At the ML-DFT (r2SCAN) level, YTa [Pm-3m] shows a room-temperature resistivity of 56 μΩ·cm.